# Approximate values from a learned model

* rhombohedral HfPdF6 (R-3), 300 K: ML-r²SCAN+rVV10 isotopically pure lattice thermal conductivity 3.6 W/(m K)
* rhombohedral Cr3Mg2SrO9 (R-3m), 300 K: ML-r²SCAN+U isotopically pure lattice thermal conductivity 5.0 W/(m K)
* triclinic LiMnO5Ni (P-1), 300 K: ML-r²SCAN+U isotopically pure lattice thermal conductivity 4.4 W/(m K)
* MgSiO3 (Cm), at 300 K: ML-r2SCAN isotopically pure lattice thermal conductivity 9.3 W/(m K)
* rhombohedral AlNp2Sr4K9O15 (R3), 300 K: ML-r2SCAN isotopically pure lattice thermal conductivity 1.68 W/(m K)
* rhombohedral GaSc3S6 (R3), 300 K: ML-r2SCAN isotopically pure lattice thermal conductivity 1.78 W/(m K)
* tetragonal ordered Mg0.5Cd0.5Se (P-4m2): ML-r²SCAN+rVV10 isotope-pure κph at T = 300 K, averaged over directions (BTE, r2SCAN) 7.3 W/(m K)
* orthorhombic Hf4Au3Na5O12 (Cmcm), 300 K: ML-r²SCAN+U isotopically pure lattice thermal conductivity 3.17 W/(m K)